Surrogate-model predictions for known or invented materials (not simulated directly)

## magnesium titanium nitride MgTi4N4 (space group I4/m)
ML-r2SCAN results
estimated band gap with SOC: 0.02 eV

## La6IrP2S3 (space group C2/m)
ML-r²SCAN+rVV10 results
estimated band gap with SOC: 0.00 eV

## C13H10I2O2 (space group P-1)
ML-HSE06 results
estimated band gap with SOC: 3.30 eV

## Sr5Ca10Te3 (space group Pmmn)
ML-r2SCAN results
estimated band gap with SOC: 0.01 eV

## Ba2IrPt4Sn3 (space group P-4m2)
ML-r2SCAN results
estimated band gap with SOC: 0.00 eV

## CoZr3Ti3TaO16 (space group P1)
ML-HSE06 results
estimated band gap with SOC: 3.38 eV

## lanthanum palladium phosphide LaPd5P (space group P4/mmm)
ML-r2SCAN results
estimated band gap with SOC: 0.00 eV

## scandium indium telluride Sc3InTe6 (space group Cmc21)
ML-r²SCAN+rVV10 results
estimated band gap with SOC: 0.59 eV

## Cs9Sr3AlCr6O27 (space group R-3m)
ML-HSE06 results
estimated band gap with SOC: 3.94 eV

## C10H6CaN4O4 (space group I41/amd)
ML-r²SCAN+rVV10 results
estimated band gap with SOC: 3.49 eV

## gold silver telluride Au2AgTe (space group Pmmm)
ML-HSE06 results
estimated band gap with SOC: 0.00 eV

## BiCoC3O3 (space group I41/amd)
ML-r2SCAN results
estimated band gap with SOC: 1.08 eV

## TiSi26C27 (space group F-43m)
ML-r²SCANh results
estimated band gap with SOC: 2.24 eV

## Ca2ScIr3Ge4 (space group P-4m2)
ML-r2SCAN results
estimated band gap with SOC: 0.00 eV

## KTl2V3F12 (space group R-3m)
ML-HSE06 results
estimated band gap with SOC: 3.12 eV

## strontium cobalt tin silicide SrCo3SnSi (space group R-3m)
ML-HSE06 results
estimated band gap with SOC: 0.02 eV

## potassium titanium tin sulfide KTiSnS3 (space group P21/m)
ML-r²SCAN+rVV10 results
estimated band gap with SOC: 0.13 eV

## Re4Sn15IrO39F (space group P1)
ML-r²SCANh results
estimated band gap with SOC: 1.33 eV

## Ba2YMg4Zn3O10 (space group P-1)
ML-HSE06 results
estimated band gap with SOC: 1.28 eV

## BaTl2Po2 (space group R-3m)
ML-r²SCAN+rVV10 results
estimated band gap with SOC: 0.70 eV

## Hf5GaBi (space group P4/mmm)
ML-HSE06 results
estimated band gap with SOC: 0.00 eV

## TlZr intermetallic (space group R-3m)
ML-HSE06 results
estimated band gap with SOC: 0.00 eV

## ScMn6Zn5 intermetallic (space group Cmmm)
ML-r2SCAN results
estimated band gap with SOC: 0.00 eV

## Nb3Co2Ga3 (space group P-62m)
ML-r2SCAN results
estimated band gap with SOC: 0.00 eV